This document contains no calculations or measurements, only machine-learned estimates of what each named method would give. Some random noise has been added.

Property: dopant segregation energy (positive if the dopant prefers the semiconductor interior to every interface site); system: one Sc atom in an interstitial position where YGe meets Si(001) (remark: an idealized interface); ML-estimated r2SCAN value: -1.7 eV.
In ML-estimated r2SCAN, the solute segregation energy (energy with the dopant at its preferred interface site less that with it in the semiconductor) associated with one Cr atom in an interstitial position at the interface between In and Si(111) (remark: an idealized interface) is about -0.58 eV.
The table lists the ML-estimated r2SCAN dopant segregation energy (positive if the dopant prefers the semiconductor interior to every interface site) for an interstitial Ni atom at an interface site in the Zr3Si2/Ge(110) stack (remark: an idealized interface) as -2.02 eV.
If you need the dopant segregation energy for an interstitial B atom at the interface between Bi and Si(001) (remark: an idealized interface), ML-estimated r2SCAN gives -2.8 eV.
Our ML-estimated r2SCAN estimate of the segregation energy (minimum dopant energy over interface sites minus its energy within the semiconductor) for interstitial Nb sitting between the Lu3Si5 film and the Si(111) surface (remark: an idealized interface) is about -0.3 eV.
For reference, the ML-estimated r2SCAN segregation energy (final minus initial energy as the dopant leaves the semiconductor interior for the best interface site) for a single Ni interstitial at the junction of Ta2AlC and Si(111) (remark: an idealized interface) is about -2.07 eV.
The segregation energy (energy change on moving the dopant from inside the semiconductor to its most stable interface site) obtained with ML-estimated r2SCAN for Ag at an interstitial site at the interface of Ti2AlN on Si(110) (remark: an idealized interface) is -2.9 eV.
For one Ag atom in an interstitial position placed at the YPb2 (relaxed from COD 1523371)-on-Si(001) interface (remark: an idealized interface), the ML-estimated r2SCAN minimum segregation energy (interface minus semiconductor interior, at the most favourable site) is -2.0 eV.
For the C interstitial at the buried interface of Ta-covered Ge(001) (remark: an idealized interface), the interfacial dopant segregation energy at the ML-estimated r2SCAN level of theory is -5.5 eV.
The value we adopt for the ML-estimated r2SCAN minimum segregation energy (interface minus semiconductor interior, at the most favourable site) of P at a site normally held by Si at the interface of TiSi on SiGe(001) (remark: an idealized interface) is -1.7 eV.
As for substitutional C at the interface between HfGe and Si(111) (remark: an idealized interface), the segregation energy (energy change on moving the dopant from inside the semiconductor to its most stable interface site) with ML-estimated r2SCAN comes out at about -1.61 eV.
Note that the ML-estimated r2SCAN dopant segregation energy (best interface site relative to the semiconductor interior, negative if the interface is preferred) for As on the Si sublattice at the interface of TiSe (relaxed from COD 1538229) on Si(001) (remark: an idealized interface) is -1.5 eV.
The ML-estimated r2SCAN result for the segregation energy per dopant atom of a single Hf interstitial at the Si(001) face beneath a layer of Ti3Sb (relaxed from COD 1531827) (remark: an idealized interface) is -2.6 eV.
The segregation energy that ML-estimated r2SCAN assigns to one N atom in place of a host Ge atom where Al meets Ge(001) (remark: an idealized interface) is -3.2 eV.
The entry for the B interstitial at the interface that Si(111) forms with Mo3Ge (remark: an idealized interface) records the ML-estimated r2SCAN energy of segregation (dopant at the optimal interface site minus dopant in the semiconductor) as -3.2 eV.
